Surrogate-model predictions

The complex formed by a calcium-for-lanthanum substitution and a phosphorus-for-aluminum substitution in rhombohedral AlLaO3 was studied in estimated HSE06, where its association energy (energy released on pairing) for E_F = E_v + E_g/2 equals 0.38 eV.
The complex formed by an yttrium-for-gallium substitution and an interstitial fluorine atom in monoclinic Ga2O3 was studied in ML-HSE06, where its association energy (energy released on pairing) for (Y_{Ga}-F_{i})⁰ formed from Y_{Ga}⁰ + F_{i}⁰ equals 0.62 eV.
Ni on Al's site next to interstitial Ni in zinc-blende AlAs [F-43m] was studied in estimated HSE06, where its association energy (energy released on pairing) for (Ni_{Al}-Ni_{i})⁻ formed from Ni_{Al}⁻ + Ni_{i}⁰ equals 0.4 eV.
The complex formed by an antimony-for-tin substitution and an interstitial chromium atom in rutile O2Sn was studied in surrogate HSE06, where its association energy (energy released on pairing) for (Sb_{Sn}-Cr_{i})⁺ formed from Sb_{Sn}⁺ + Cr_{i}⁰ equals 0.15 eV.
The complex formed by an interstitial copper atom and an interstitial copper atom in ceria (CeO2) was studied in surrogate HSE06, where its association energy (energy released on pairing) for E_F = E_v + E_g/2 equals 0.22 eV.
The complex formed by a lanthanum-for-zirconium substitution and a sulfur-for-oxygen substitution in ordered Hf0.5Zr0.5O2 [Pc] (compositionally ordered alloy) was studied in ML-estimated HSE06, where its association energy (energy released on pairing) for (La_{Zr}-S_{O})⁺ formed from La_{Zr}⁻ + S_{O}²⁺ equals 0.73 eV.
The complex formed by a bromine-for-oxygen substitution and a cadmium-for-magnesium substitution in periclase (MgO) was studied in ML-estimated HSE06, where its association energy (energy released on pairing) for (Br_{O}-Cd_{Mg})²⁺ formed from Br_{O}⁺ + Cd_{Mg}⁺ equals -0.11 eV.
Within ML-HSE06, the complex formed by a substitutional tellurium dopant and an interstitial chromium atom in diamond-cubic Ge [Fd-3m] is found to have an association energy (energy released on pairing) for (Te_{Ge}-Cr_{i})⁺ formed from Te_{Ge}²⁺ + Cr_{i}⁰ + e⁻ of 0.49 eV.
Within surrogate HSE06, the complex formed by a zirconium-for-tungsten substitution and an interstitial sodium atom in 2H-Se2W is found to have an association energy (energy released on pairing) for n-type limit, E_F = E_c of 0.83 eV.
Within estimated HSE06, the complex formed by a beryllium-for-zirconium substitution and a zinc-for-zirconium substitution in monoclinic O2Zr is found to have an association energy (energy released on pairing) for (Be_{Zr}-Zn_{Zr})⁻ formed from Be_{Zr}⁰ + Zn_{Zr}⁻ of 1.37 eV.
Within ML-predicted HSE06, the complex formed by an arsenic-for-zinc substitution and a carbon-for-oxygen substitution in wurtzite OZn is found to have an association energy (energy released on pairing) for (As_{Zn}-C_{O})⁰ formed from As_{Zn}⁺ + C_{O}⁻ of 1.92 eV.
Within ML-predicted HSE06, the complex formed by a niobium-for-indium substitution and an interstitial fluorine atom in CuAu-type In0.5Ga0.5As (compositionally ordered alloy) is found to have an association energy (energy released on pairing) for neutral defects of 0.75 eV.